# Estimates from a network trained on simulations for real and hypothetical materials (not first-principles results)

Calculations on NaSr4Sb3O12 (space group No. 229) with ML-r²SCAN yield a hole polaron binding of 282 meV.
Calculations on LiInMo2O8 (space group No. 15) with ML-r²SCAN yield a hole polaron binding of 268 meV.